Machine-learning estimates, not calculations

ML-r²SCAN+rVV10 run on Ir (111) covered by YPd3 (110) finished: ideal work of separation = 3.67 J/m2
ML-r²SCAN+rVV10 run on Ta2AlC (0001) covered by CoGe (001) finished: ideal work of separation = 4.56 J/m2
ML-r²SCAN+rVV10 run on Si3Ge (110) [diamond structure (100)] covered by WO3 (001) finished: ideal work of separation = 1.87 J/m2
ML-r²SCAN+rVV10 run on Pm-3m Na3OCl(100) on Pbam Pb3O4(100) finished: ideal work of separation = 0.89 J/m2
ML-r²SCAN+rVV10 run on MgGeN2 (010) covered by NaAlF4 (010) finished: ideal work of separation = 0.59 J/m2
ML-r²SCAN+rVV10 run on P4/nmm ZrSiSe(001) on Pm-3m BaSnO3(100) (remark: this method failed a lab check: work of separation) finished: ideal work of separation = 0.43 J/m2
ML-r²SCAN+rVV10 run on ZnWO4 (010) covered by TaS3 (10-2) (remark: this method failed a lab check: work of separation) finished: ideal work of separation = 0.34 J/m2
ML-r²SCAN+rVV10 run on LaGa2 (0001) covered by cubic La (111) finished: ideal work of separation = 2.71 J/m2
ML-r²SCAN+rVV10 run on SnSb2Te4 (0001) covered by PbF2 (110) finished: ideal work of separation = 0.23 J/m2
ML-r²SCAN+rVV10 run on P63/mmc Dy(10-11) on Pna21 ZnGeN2(100) (remark: this method failed a lab check: work of separation) finished: ideal work of separation = 3.22 J/m2
ML-r²SCAN+rVV10 run on SnSe2 (0001) covered by CuS (0001) (remark: this method failed a lab check: work of separation) finished: ideal work of separation = 0.87 J/m2
ML-r²SCAN+rVV10 run on Hf2S (0001) covered by Ru2B3 (10-10) finished: ideal work of separation = 5.45 J/m2
ML-r²SCAN+rVV10 run on PbSe (100) covered by Pd3Te2 (010) (remark: this method failed a lab check: work of separation) finished: ideal work of separation = 0.93 J/m2
ML-r²SCAN+rVV10 run on rhombohedral Al2O3 (0001) covered by PdTe (10-10) (remark: this method failed a lab check: work of separation) finished: ideal work of separation = 0.46 J/m2
ML-r²SCAN+rVV10 run on HfMo2 (110) covered by PdSb2 (110) finished: ideal work of separation = 3.55 J/m2
ML-r²SCAN+rVV10 run on Ir (111)/Ti-terminated Ti5Si3 (0001) (remark: this method has passed no lab check, and failed one on pairs that react) finished: ideal work of separation = 4.99 J/m2
ML-r²SCAN+rVV10 run on Ti3AlN (111) covered by Pr (0001) finished: ideal work of separation = 2.64 J/m2
ML-r²SCAN+rVV10 run on Fm-3m BaO(100) on P-3m1 La2O2S(01-11) finished: ideal work of separation = 0.84 J/m2
ML-r²SCAN+rVV10 run on Bi2S3 (100) covered by α-W (110) (remark: this method failed a lab check: work of separation) finished: ideal work of separation = 2.29 J/m2
ML-r²SCAN+rVV10 run on 4H SiC (0001)A covered by trigonal La2O3 (0001) finished: ideal work of separation = 2.32 J/m2
ML-r²SCAN+rVV10 run on LiPd (10-10) covered by α-W (110) finished: ideal work of separation = 4 J/m2
ML-r²SCAN+rVV10 run on BaWO4 (112) covered by NbPd3 (001) (remark: this method failed a lab check: work of separation) finished: ideal work of separation = 1.34 J/m2
ML-r²SCAN+rVV10 run on AlTi4N3 (0001) covered by ThSe (100) finished: ideal work of separation = 2.43 J/m2
ML-r²SCAN+rVV10 run on F-43m CdS(100) on Fm-3m Mg2Sn(111) finished: ideal work of separation = 1.27 J/m2
ML-r²SCAN+rVV10 run on BaAgP (0001) covered by α-W (111) (remark: this method failed a lab check: work of separation) finished: ideal work of separation = 0.96 J/m2
ML-r²SCAN+rVV10 run on Li3Sb (100) covered by Mg2V2O7 (001) finished: ideal work of separation = 1.02 J/m2
ML-r²SCAN+rVV10 run on Sb2Te2Se (0001) covered by AlN (0001)B finished: ideal work of separation = 0.57 J/m2
ML-r²SCAN+rVV10 run on BaMg2As2 (0001) covered by RuO2 (100) (remark: this method failed a lab check: work of separation) finished: ideal work of separation = 1.32 J/m2
ML-r²SCAN+rVV10 run on NaLuS2 (10-14) covered by Pd20Te7 (01-12) (remark: this method failed a lab check: work of separation) finished: ideal work of separation = 0.96 J/m2
ML-r²SCAN+rVV10 run on Cu3VS4 (110) covered by Ca3SiO (100) finished: ideal work of separation = 1.65 J/m2
ML-r²SCAN+rVV10 run on Nb3Au (100) covered by Cd (0001) finished: ideal work of separation = 2.4 J/m2
ML-r²SCAN+rVV10 run on I-4 ZnIn2Se4(100) on P4/nmm SnO(001) finished: ideal work of separation = 0.2 J/m2